Estimates for ideal, clean interfaces

hexagonal Ru(0001) deposited on cubic Fe4N(111) by ML-estimated r2SCAN+rVV10 => work per unit area to separate the interface into two free surfaces 5.6 J m⁻²
hexagonal Tm(0001) deposited on rhombohedral RbPrSe2(10-14) by ML-estimated r2SCAN+rVV10 (remark: this method failed a lab check: work of separation) => work per unit area to separate the interface into two free surfaces 1.2 J m⁻²
hexagonal TaSi2(10-11) deposited on cubic InSb(110) by ML-estimated r2SCAN+rVV10 (remark: this method failed a lab check: work of separation) => work per unit area to separate the interface into two free surfaces 1.4 J m⁻²
Pd(111) bonded to Sr-ended cubic perovskite-type SrVO3(001) by ML-estimated r2SCAN+rVV10 (remark: this method has passed no lab check, and failed one on pairs that react) => reversible work per unit area to separate the interface into two free surfaces 1.5 J m⁻²
orthorhombic CaAg(010) deposited on rhombohedral Sr3P2O8(0001) by ML-estimated r2SCAN+rVV10 (remark: this method failed a lab check: work of separation) => work per unit area to separate the interface into two free surfaces 0.9 J m⁻²
trigonal Ti6O(0001) deposited on tetragonal FePt(001) by ML-estimated r2SCAN+rVV10 => work per unit area to separate the interface into two free surfaces 5.7 J m⁻²
P42/mnm MoO2(101) on R-3 ScCl3(0001) by ML-estimated r2SCAN+rVV10 (remark: this method failed a lab check: work of separation) => work per unit area to separate the interface into two free surfaces 0.4 J m⁻²
tetragonal Zr3GeO8(101) deposited on cubic CuBr(110) by ML-estimated r2SCAN+rVV10 => work per unit area to separate the interface into two free surfaces 0.9 J m⁻²
cubic ScPd3(110) deposited on rhombohedral NiS(11-20) by ML-estimated r2SCAN+rVV10 => work per unit area to separate the interface into two free surfaces 2.4 J m⁻²
γ′-Cu3Al(100) deposited on TiSi2(111) (Fddd) by ML-estimated r2SCAN+rVV10 => work per unit area to separate the interface into two free surfaces 2.5 J m⁻²
tetragonal K2UO4(001) deposited on cation-ordered rock-salt Li3NbO4(100) by ML-estimated r2SCAN+rVV10 => work per unit area to separate the interface into two free surfaces 0.6 J m⁻²
hexagonal NiSb(10-11) deposited on rhombohedral KSmS2(10-14) by ML-estimated r2SCAN+rVV10 (remark: this method failed a lab check: work of separation) => work per unit area to separate the interface into two free surfaces 1 J m⁻²